Surrogate-model predictions

Compound  Theory  Remark  Result
interface between Cu (001) and Ca-terminated CaZrO$_{3}$ (010)  ML-estimated r2SCAN+rVV10  this method failed a lab check: a work of adhesion's change between two substrates  interface separation energy 1.11 J/m2
Nb (110)/NaF (100)  ML-estimated r2SCAN+rVV10  this method failed a lab check: work of separation  work of separation per unit area 0.45 J/m2
FeP$_{2}$ (101)/Ga$_{2}$AsP (001) [zincblende (100)]  ML-estimated r2SCAN+rVV10  -  work of separation per unit area 1.82 J/m2
Ge (100)/AlGaAs$_{2}$ (001) [zincblende (100)]  ML-estimated r2SCAN+rVV10  -  work of separation per unit area 1.09 J/m2
Lu (0001)/Ba$_{3}$Nb$_{2}$O$_{8}$ (0001)  ML-estimated r2SCAN+rVV10  this method failed a lab check: work of separation  work of separation per unit area 0.83 J/m2
interface between Cu$_{3}$Au (111) and Ti$_{2}$N (110)  ML-estimated r2SCAN+rVV10  this method has passed no lab check, and failed one on pairs that react  interface separation energy 3.21 J/m2
MgAg (100)/MoC (10$\bar{1}$0)  ML-estimated r2SCAN+rVV10  -  work of separation per unit area 2.87 J/m2
ZnO$_{2}$H$_{2}$ (001)/SrCN$_{2}$ (11$\bar{2}$0)  ML-estimated r2SCAN+rVV10  -  work of separation per unit area 1.06 J/m2
Pd(111) on YSi(010) (CrB structure)  ML-estimated r2SCAN+rVV10  this method has passed no lab check, and failed one on pairs that react  interface separation energy 3.59 J/m2
Mg(0001) on MoB(112) (α-MoB structure)  ML-estimated r2SCAN+rVV10  this method has passed no lab check, and failed one on pairs that react  interface separation energy 2.44 J/m2
GaP (110)/Sr$_{3}$P$_{4}$ (010)  ML-estimated r2SCAN+rVV10  -  work of separation per unit area 0.94 J/m2
I-42d CuGaS2(101) on P31c Ge3N4(10-10)  ML-estimated r2SCAN+rVV10  -  work of separation per unit area 1.38 J/m2
P63/mmc ZrNi3(10-10) on Cmce Ga(001)  ML-estimated r2SCAN+rVV10  -  work of separation per unit area 3.13 J/m2
F-43m TiPtSn(100) on P42/mnm GeO2(100)  ML-estimated r2SCAN+rVV10  -  work of separation per unit area 0.83 J/m2
CuGaS$_{2}$ (103)/Si (110)  ML-estimated r2SCAN+rVV10  -  work of separation per unit area 1.96 J/m2
P-3m1 Ta2C(10-10) on P63/mmc AgAlO2(11-20)  ML-estimated r2SCAN+rVV10  this method failed a lab check: work of separation  work of separation per unit area 3.48 J/m2
ZrSi (111)/ZrS (001)  ML-estimated r2SCAN+rVV10  -  work of separation per unit area 1.08 J/m2
Sb$_{2}$S$_{3}$ (101)/BaMoO$_{4}$ (112)  ML-estimated r2SCAN+rVV10  -  work of separation per unit area 0.35 J/m2
NiS (02$\bar{2}$1)/SrMg (110)  ML-estimated r2SCAN+rVV10  -  work of separation per unit area 2.52 J/m2
BaGeF$_{6}$ (10$\bar{1}$0)/cubic C (100)  ML-estimated r2SCAN+rVV10  -  work of separation per unit area 0.45 J/m2
SrNb$_{4}$O$_{6}$ (001)/AgCd$_{2}$GaS$_{4}$ (100)  ML-estimated r2SCAN+rVV10  this method failed a lab check: work of separation  work of separation per unit area 1.07 J/m2
Imm2 Cu2SnTe3(010) on I4/mmm Ba2PbO4(112)  ML-estimated r2SCAN+rVV10  this method failed a lab check: work of separation  work of separation per unit area 0.72 J/m2
Pm-3m SmRh(111) on Cmcm Zr3AlN(001)  ML-estimated r2SCAN+rVV10  -  work of separation per unit area 3.35 J/m2
CoPt (001)/ZrPtGe (100)  ML-estimated r2SCAN+rVV10  -  work of separation per unit area 4.71 J/m2